# ML estimates for real and hypothetical materials

ML-DFT (r2SCAN) run on MgSeO4 (Cmcm), neutral O vacancy, O-rich finished: formation energy = 1.40 eV
ML-DFT (r2SCAN) run on Cs2U3O8(TeO3)2 (P-1), V_Cs^{0} defect, Cs-rich finished: formation energy = 5.34 eV
ML-DFT (r2SCAN) run on Ba3MnTa2O9 (P-3m1), neutral O vacancy, O-rich finished: formation energy = 6.54 eV
ML-DFT (r2SCAN) run on CuAuGe2 (Cmcm), V_Au^{0} defect, Au-rich finished: formation energy = 0.65 eV
ML-DFT (r2SCAN) run on Pd4Te3 (I-43d), V_Pd^{0} defect, Pd-rich finished: formation energy = 0.43 eV
ML-DFT (r2SCAN) run on La3W2Al3 (C2/m), V_W^{0} defect, W-rich finished: formation energy = 1.47 eV
ML-r2SCAN+rVV10 run on La3InTe6 (Cmc21), neutral Te vacancy, Te-rich finished: formation energy = 2.09 eV
ML-DFT (r2SCAN) run on Ag2CuTaTe4 (P-42m), V_Cu^{0} defect, Cu-rich finished: formation energy = 0.97 eV
ML-DFT (r2SCAN) run on Ba2SrCa15Se12O6 (P21), V_O^{0} defect, O-rich finished: formation energy = 6.50 eV
ML-r2SCAN+U run on NiLu2O4 (P4122), V_O^{0} defect, O-rich finished: formation energy = 6.00 eV
ML-DFT (r2SCAN) run on Ra5Sb4O15 (P-3c1), V_O^{0} defect, O-rich finished: formation energy = 2.94 eV
ML-DFT (r2SCAN) run on Zr4AlGe7 (I-4m2), neutral Al vacancy, Al-rich finished: formation energy = 1.49 eV
ML-r2SCANh run on PdSn2O6 (C2/c), V_O^{0} defect, O-rich finished: formation energy = 2.17 eV
ML-DFT (r2SCAN) run on Ag2ZnGeS4 (I-4), V_S^{0} defect, S-rich finished: formation energy = 2.04 eV
ML-DFT (r2SCAN) run on La13Al6Fe3Ni2O37 (P-1), neutral Fe vacancy, Fe-rich finished: formation energy = 6.89 eV
ML-DFT (r2SCAN) run on Ti14Ge8MoO16 (C2/m), neutral O vacancy, O-rich finished: formation energy = 5.03 eV